Approximate values from a learned model for known or invented materials:

Q: What does ML-DFT-r2SCAN give for Ca4AsPO8F2 (Pbcm) (at T = 300 K)?
A: The monoisotopic lattice thermal conductivity is 2.10 W m-1 K-1.

Task: estimate the ML-DFT-r2SCAN result for Cs2CaCdBi2 intermetallic (P-4m2).
Answer: direction-averaged phonon thermal conductivity of the isotopically pure crystal at 300 K from the Boltzmann transport equation with r2SCAN 0.90 W m-1 K-1

Q: What does ML-DFT-r2SCAN give for the strontium calcium aluminum nitride SrCa2Al2N4 (C2)?
A: The direction-averaged phonon thermal conductivity of the isotopically pure crystal at 300 K from the Boltzmann transport equation with r2SCAN is 6.0 W m-1 K-1.

Task: estimate the ML-r²SCAN+rVV10 result for BaYAgTe2O (P-1) (at T = 300 K).
Answer: monoisotopic lattice thermal conductivity 1.36 W m-1 K-1

Task: estimate the ML-DFT-r2SCAN result for Dy3NaSiS7 (P6_3) (at T = 300 K).
Answer: monoisotopic lattice thermal conductivity 1.82 W m-1 K-1

Q: What does ML-DFT-r2SCAN give for Te2SiO6 (P-31m) (temperature: 300)?
A: The direction-averaged phonon thermal conductivity of the isotopically pure crystal at 300 K from the Boltzmann transport equation with r2SCAN is 9.4 W m-1 K-1.

Q: What does ML-r²SCAN+rVV10 give for the potassium palladium bromide K2PdBr4 (P4/mmm) (at T = 300 K)?
A: The monoisotopic lattice thermal conductivity is 0.74 W m-1 K-1.

Q: What does ML-DFT-r2SCAN give for BaSc2Ag2B2O8 (Pnna)?
A: The direction-averaged phonon thermal conductivity of the isotopically pure crystal at 300 K from the Boltzmann transport equation with r2SCAN is 1.95 W m-1 K-1.

Q: What does ML-r²SCAN+rVV10 give for CuBS2 (P2_1/c) (temperature: 300)?
A: The direction-averaged phonon thermal conductivity of the isotopically pure crystal at 300 K from the Boltzmann transport equation with r2SCAN is 3.4 W m-1 K-1.

Q: What does ML-DFT-r2SCAN give for K6Ba4RaMo6O28 (R3m) (at T = 300 K)?
A: The monoisotopic lattice thermal conductivity is 0.64 W m-1 K-1.

Task: estimate the ML-DFT-r2SCAN result for Cs3NaCu2Te2S (Cmcm) (at T = 300 K).
Answer: monoisotopic lattice thermal conductivity 0.52 W m-1 K-1

Q: What does ML-DFT-r2SCAN give for SiC4N4H10 (C2/c) (at T = 300 K)?
A: The monoisotopic lattice thermal conductivity is 1.94 W m-1 K-1.

Task: estimate the ML-DFT-r2SCAN result for BaPbSi2(BO3)4 (P-1).
Answer: direction-averaged phonon thermal conductivity of the isotopically pure crystal at 300 K from the Boltzmann transport equation with r2SCAN 2.17 W m-1 K-1

Task: estimate the ML-DFT-r2SCAN result for the barium uranium molybdenum oxide Ba24UMo7O48 (P-1) (at T = 300 K).
Answer: monoisotopic lattice thermal conductivity 1.02 W m-1 K-1

Q: What does ML-DFT-r2SCAN give for K2Zn3Se2S2 (P-1) (temperature: 300)?
A: The direction-averaged phonon thermal conductivity of the isotopically pure crystal at 300 K from the Boltzmann transport equation with r2SCAN is 1.07 W m-1 K-1.

Q: What does ML-r²SCAN+rVV10 give for the magnesium indium gallium selenide Mg3InGaSe6 (Cc)?
A: The direction-averaged phonon thermal conductivity of the isotopically pure crystal at 300 K from the Boltzmann transport equation with r2SCAN is 3.4 W m-1 K-1.

Q: What does ML-r²SCAN+U give for CaRuSbO6 (P-31c) (at T = 300 K)?
A: The monoisotopic lattice thermal conductivity is 9.4 W m-1 K-1.

Q: What does ML-r²SCAN+rVV10 give for Sr3NbTe2Po2 (Cmm2)?
A: The direction-averaged phonon thermal conductivity of the isotopically pure crystal at 300 K from the Boltzmann transport equation with r2SCAN is 1.17 W m-1 K-1.

Q: What does ML-DFT-r2SCAN give for the scandium gallium oxide ScGaO3 (Pnma) (at T = 300 K)?
A: The monoisotopic lattice thermal conductivity is 5.3 W m-1 K-1.

Q: What does ML-r²SCAN+rVV10 give for Ba2SrB2S6 (C2/m) (at 300 K)?
A: The monoisotopic lattice thermal conductivity is 1.13 W m-1 K-1.

Q: What does ML-DFT-r2SCAN give for the silver lead niobium oxide AgPb2Nb3O10 (Imm2) (at T = 300 K)?
A: The monoisotopic lattice thermal conductivity is 1.29 W m-1 K-1.

Task: estimate the ML-DFT-r2SCAN result for LiGa3P2Se2 (P-4m2) (temperature: 300).
Answer: direction-averaged phonon thermal conductivity of the isotopically pure crystal at 300 K from the Boltzmann transport equation with r2SCAN 23.4 W m-1 K-1

Q: What does ML-DFT-r2SCAN give for Mg30CaZnO32 (P4/mmm) (at 300 K)?
A: The monoisotopic lattice thermal conductivity is 28.4 W m-1 K-1.

Task: estimate the ML-r²SCAN+rVV10 result for the praseodymium terbium actinium selenide PrTbAc2Se6 (P2_1/m) (at T = 300 K).
Answer: monoisotopic lattice thermal conductivity 1.66 W m-1 K-1

Q: What does ML-r²SCAN+rVV10 give for Cs2Ge2BiSb (P4mm) (at T = 300 K)?
A: The monoisotopic lattice thermal conductivity is 0.317 W m-1 K-1.

Task: estimate the ML-DFT-r2SCAN result for KNaB2O(AsO4)2 (Pnma) (at T = 300 K).
Answer: monoisotopic lattice thermal conductivity 1.17 W m-1 K-1

Task: estimate the ML-DFT-r2SCAN result for Zn2MoO4(TeO3) (P21).
Answer: direction-averaged phonon thermal conductivity of the isotopically pure crystal at 300 K from the Boltzmann transport equation with r2SCAN 1.38 W m-1 K-1

Task: estimate the ML-DFT-r2SCAN result for the francium aluminum oxide FrAlO2 (Fd-3m) (at T = 300 K).
Answer: monoisotopic lattice thermal conductivity 2.72 W m-1 K-1

Q: What does ML-DFT-r2SCAN give for the potassium sodium lithium sulfide K2NaLiS2 (Ibam) (at T = 300 K)?
A: The monoisotopic lattice thermal conductivity is 2.16 W m-1 K-1.

Task: estimate the ML-r²SCAN+U result for CoMnFeO4 (P4122) (at 300 K).
Answer: monoisotopic lattice thermal conductivity 13.5 W m-1 K-1

Task: estimate the ML-DFT-r2SCAN result for SrAl13Bi3Si10Te (P3m1) (temperature: 300).
Answer: direction-averaged phonon thermal conductivity of the isotopically pure crystal at 300 K from the Boltzmann transport equation with r2SCAN 13.7 W m-1 K-1

Task: estimate the ML-DFT-r2SCAN result for the sodium lanthanum telluride NaLa5Te8 (I-4).
Answer: direction-averaged phonon thermal conductivity of the isotopically pure crystal at 300 K from the Boltzmann transport equation with r2SCAN 0.89 W m-1 K-1